# Predictions of a model fitted to DFT for possibly hypothetical materials (not simulated directly)

ML-r²SCAN+rVV10 run on amorphous MgO–Al2O3–B2O3 (68.4 mol% MgO, 24.3 mol% Al2O3, 7.2 mol% B2O3) (remark: a learned potential made the glass) finished: Young's modulus = 122 GPa
ML-r²SCAN+rVV10 run on amorphous P2O5–HfO2–SiO2 (61.3 mol% P2O5, 22.6 mol% HfO2, 16.1 mol% SiO2) (remark: a learned potential made the glass) finished: Young's modulus = 60 GPa
ML-r²SCAN+rVV10 run on amorphous P2O5–Al2O3–K2O (45 mol% P2O5, 36 mol% Al2O3, 19 mol% K2O) (remark: a learned potential made the glass) finished: Young's modulus = 46 GPa
ML-r²SCAN+rVV10 run on amorphous Hf70Ti16La14 oxide (remark: a learned potential made the glass) finished: Young's modulus = 132 GPa
ML-r²SCAN+rVV10 run on amorphous La2O3–HfO2–ZrO2 (50.4 mol% La2O3, 42.1 mol% HfO2, 7.5 mol% ZrO2) (remark: a learned potential made the glass) finished: Young's modulus = 94 GPa
ML-r²SCAN+rVV10 run on amorphous TeO2–PbO–La2O3–SiO2 (39.1 mol% TeO2, 31.3 mol% PbO, 11.7 mol% La2O3, 17.9 mol% SiO2) (remark: a learned potential made the glass) finished: Young's modulus = 42 GPa
ML-r²SCAN+rVV10 run on amorphous Bi2O3–Nb2O5–Y2O3 (79 mol% Bi2O3, 11 mol% Nb2O5, 10 mol% Y2O3) (remark: a learned potential made the glass) finished: Young's modulus = 48 GPa
ML-r²SCAN+rVV10 run on amorphous Ge20Si13Te67 (at.%) (remark: a learned potential made the glass) finished: Young's modulus = 20 GPa
ML-r²SCAN+rVV10 run on amorphous Al14S86 (at.%) (remark: a learned potential made the glass) finished: Young's modulus = 14 GPa
ML-r²SCAN+rVV10 run on amorphous WO3–HfO2–La2O3–Ta2O5 (46.4 mol% WO3, 43.1 mol% HfO2, 6.6 mol% La2O3, 3.9 mol% Ta2O5) (remark: a learned potential made the glass) finished: Young's modulus = 65 GPa
ML-r²SCAN+rVV10 run on amorphous Si15Sb3Te82 (at.%) (remark: a learned potential made the glass) finished: Young's modulus = 18 GPa
ML-r²SCAN+rVV10 run on amorphous K2O–SiO2–B2O3–CaO (30.6 mol% K2O, 45.8 mol% SiO2, 8.3 mol% B2O3, 15.3 mol% CaO) (remark: a learned potential made the glass) finished: Young's modulus = 35 GPa